Surrogate-model predictions

At the ML-predicted HSE06 level, an empty Hf lattice site adjacent to the O interstitial in HfO2 [Pca21] (remark: shallow levels aren't counted) shows a position of the 0/-2 level above the VBM of 1.88 eV.
According to estimated HSE06, the first-neighbour pair formed by the P_O substitutional defect and substitutional Al on the Ga site in β-Ga2O3 has a binding energy at E_F = the conduction band's bottom of -0.27 eV.
At the ML-estimated HSE06 level, Ge(i)(+4) in cubic BN shows a diffusion barrier of 3.47 eV.
At the ML-estimated HSE06 level, interstitial S beside B in place of one Mo atom in 2H-MoS2 [P63/mmc] (remark: shallow levels aren't counted) shows a 0/-1 level, VBM-referenced of 0.53 eV.
At the ML-r2SCAN level, vacancy-mediated P_As (V_As partner) in the +3 charge state in GaAs (zinc-blende) shows a long-range migration barrier of 2.02 eV.
According to ML-predicted HSE06, the Cr interstitial immediately neighbouring one Cr atom in an interstitial position in silicon has a pair binding energy (Cr_i(0) + Cr_i(+1) → Cr_i–Cr_i(+1)) of 0.83 eV.
At the ML-predicted HSE06 level, interstitial Ta atoms in the +3 charge state in rhombohedral LaAlO3 shows a diffusion barrier of 1.85 eV.
According to ML-estimated r2SCAN, the Fe interstitial carrying total charge 0 in Y3Al5O12 (garnet) has a hopping barrier for long-range diffusion of 0.46 eV.
According to ML-estimated HSE06, a complex of a Cr_C substitution and Pt in place of one Si atom in 3C-SiC has a charge-neutral pair binding energy of 2.7 eV.
At the estimated HSE06 level, substitutional Sb on the C site as a nearest neighbour of S substituting for C in diamond (C) shows a binding energy associated with S_C(-1) + Sb_C(+1) + e⁻ → S_C–Sb_C(-1) of 3.42 eV.
According to surrogate HSE06, the Si-on-O substitution as a nearest neighbour of the Ga-on-Zr substitution in monoclinic ZrO2 has a stabilization energy of the pair in Ga_Zr(-1) + Si_O(+2) → Ga_Zr–Si_O(+1) of 2.55 eV.
At the estimated HSE06 level, Ca at an Y site paired with S in place of one O atom in bixbyite Y2O3 shows an association energy for Ca_Y(-1) + S_O(+4) → Ca_Y–S_O(+3) of 1.94 eV.